compound	symmetry	method	result
Hg3Ge10Au2Se11	P1, no. 1	ML-optB88-vdW	E_form -0.13 eV per atom
RbScGeS3	P21/m, no. 11	ML-r2SCAN+rVV10	estimated bandgap 1.20 eV